* Mn10Ni2Ir3Ru5 [Pmm2]: ML-r2SCAN meta-GGA energy advantage of parallel spin alignment over the best alternative arrangement -170 meV per magnetic atom
* Al1 B1 Ir1 [Pmma]: ML-r2SCAN meta-GGA maximum ρλ over the transport axes 30.4 ×10⁻¹⁶ Ω m²
* Ba1 Co2 O8 V2 [R-3]: ML-r2SCAN+U m_e* (DOS) 7.5 mₑ
* Ir1 La7 [Fm-3m]: ML-r2SCAN meta-GGA largest frequency gap in the phonon band structure 2 1/cm
* Li5 N7 Ta5 Zn1 [Pmn21]: ML-r2SCAN meta-GGA imaginary part of the interband dielectric function at 0.5 eV 14.4
* Ir1 Ru4 S1 Sm8 [C2/m]: ML-r2SCAN meta-GGA elastic tensor component C44 27.1 GPa
* Ga2 La1 Pt1 Zn1 [Pm]: ML-r2SCAN meta-GGA −ε′/ε″ (633 nm) 0.35
* Co1 Cr12 Mg1 Sc2 [I4mm]: ML-r2SCAN meta-GGA density of states at the Fermi level 0.387 per eV per atom